Formula & Space group & Case & Functional & Result \\
\hline
orthorhombic MoIr & Pmma & (100) surface & an ML model of the study of adsorption in HSE06+D4 (starting from r2SCAN+rVV10's structures) & hydrogen adsorption energy E$_{ads}$ at the HSE06-D4 level -1.00 eV \\
cubic Pt$_6$ZnSb & Pm$\bar{3}$n & (310) surface & ML-r²SCAN & adsorption energy E$_{ads}$ of H at the r2SCAN level -0.70 eV \\
monoclinic La$_4$Mg$_5$Co$_2$ & P2/m & (011) surface & ML-RPBE & energy of carbon adsorption with the revised Perdew–Burke–Ernzerhof (RPBE) functional 2.04 eV \\
orthorhombic CuSi$_2$ & Cmce & (010) surface & an ML model of the study of adsorption in HSE06+D4 (starting from r2SCAN's structures) & adsorption energy E$_{ads}$ of CH$_3$ calculated using HSE06 with the D4 dispersion correction 0.12 eV \\
tetragonal Ag$_2$VRh$_7$P$_3$ & I$\bar{4}$m2 & (116) surface & ML-RPBE & energy of nitrogen adsorption with the revised Perdew–Burke–Ernzerhof (RPBE) functional -0.25 eV \\
cubic Ru$_2$CoSi & Fm$\bar{3}$m & (110) surface & ML-RPBE & energy of adsorption of HCOO (GGA-RPBE) -1.01 eV \\
Heusler Co$_2$FeGa & - & (210) surface & ML-RPBE & energy of adsorption of CO (GGA-RPBE) -1.61 eV \\
tetragonal TiVFe$_4$Ge$_4$Pd$_4$ & P4$_2$/mnm & (110) surface & ML-RPBE & energy of hydrogen adsorption with the revised Perdew–Burke–Ernzerhof (RPBE) functional -0.42 eV \\
orthorhombic Mn$_2$Fe & Pnma & (100) surface & ML-r²SCAN & adsorption energy E$_{ads}$ of F at the r2SCAN level -1.57 eV \\
orthorhombic Nb$_4$P$_3$N & Pmm2 & (122) surface & ML-r²SCAN & ΔE$_{ads}$(NH$_3$) at the r²SCAN level -1.42 eV \\
trigonal FeSi$_4$ & P$\bar{3}$m1 & (0001) surface & ML-r²SCAN & ΔE$_{ads}$(CO) at the r²SCAN level -0.82 eV \\
orthorhombic Ag$_3$Sn & Pmmn & (001) surface & an ML model of the study of adsorption in HSE06+D4 (starting from r2SCAN's structures) & oxygen adsorption energy E$_{ads}$ at the HSE06-D4 level 1.67 eV \\
trigonal Y$_2$Pt & P$\bar{3}$m1 & (0001) surface & an ML model of the study of adsorption in HSE06 (starting from r2SCAN's structures) & ΔE_H* (HSE06) -0.91 eV \\
monoclinic CuPaO$_4$ & C2/m & (001) surface & ML-r²SCAN & adsorption energy E$_{ads}$ of H at the r2SCAN level -1.70 eV \\
orthorhombic SmNiGa & Pnma & (201) surface & an ML model of the study of adsorption in HSE06 (starting from r2SCAN's structures) & ΔE_C* (HSE06) 2.25 eV \\
hexagonal Mg$_2$Pt$_6$S$_3$ & P$\bar{6}$2m & (20$\bar{2}$1) surface & an ML model of the study of adsorption in HSE06+D4 (starting from r2SCAN's structures) & oxygen adsorption energy E$_{ads}$ at the HSE06-D4 level 0.58 eV \\
rhombohedral Sc$_2$Ta$_9$RhC$_8$ & R$\bar{3}$m & (01$\bar{1}$8) surface & ML-r²SCAN & adsorption energy E$_{ads}$ of N at the r2SCAN level -2.69 eV \\
orthorhombic KSn$_2$Ge$_3$ & Cmcm & (130) surface & ML-RPBE & energy of oxygen adsorption with the revised Perdew–Burke–Ernzerhof (RPBE) functional -0.12 eV \\
monoclinic CuAsP & P2$_1$/m & (101) surface & ML-RPBE & energy of nitrogen adsorption with the revised Perdew–Burke–Ernzerhof (RPBE) functional 1.07 eV \\
hexagonal KC$_7$Bi$_3$ & P6/m & (32$\bar{5}$0) surface & ML-RPBE & energy of nitrogen adsorption with the revised Perdew–Burke–Ernzerhof (RPBE) functional 0.99 eV \\
Ni3Ga2Ge & P-6m2 & (11-21) surface & ML-r²SCAN & adsorption energy E$_{ads}$ of H at the r2SCAN level -0.55 eV \\
monoclinic SrY$_6$ThC$_{10}$ & Pm & (10$\bar{1}$) surface & ML-RPBE & energy of adsorption of COOH (GGA-RPBE) -1.81 eV \\
tetragonal Hf$_2$Nb$_3$C$_2$ & I4/mmm & (100) surface & ML-r²SCAN & adsorption energy E$_{ads}$ of H at the r2SCAN level -1.21 eV \\
cubic Li$_2$CoGa & F$\bar{4}$3m & (110) surface & ML-RPBE & energy of oxygen adsorption with the revised Perdew–Burke–Ernzerhof (RPBE) functional -1.32 eV \\